Q: What does ML-r²SCAN give for Hf2AsC (#194)?
A: The formation energy per atom is -1.1 eV per atom.

Task: estimate the ML-r²SCAN result for Ge3Pd13 (Amm2).
Answer: formation energy per atom -0.3 eV per atom

Task: estimate the ML-r²SCAN result for Mg4AgGa5 (#123).
Answer: formation energy per atom -0.1 eV per atom

Task: estimate the ML-r²SCAN result for Ba2ScSbO6 (#225).
Answer: formation energy per atom -3.0 eV per atom